Neural-network predictions for real and hypothetical materials

[ML-r²SCAN] RbMgH3 (space group Pmmn), temperature: 300: average lattice thermal conductivity κL at room temperature without isotope scattering (Boltzmann transport equation, r2SCAN) = 4.2 W/(m K)
[ML-r²SCAN+rVV10, quasi-harmonic to first order] Ba2AgSb (space group Fm-3m, no. 225): r²SCAN orientation-averaged coefficient of linear thermal expansion at room temperature = 20.6 ppm/°C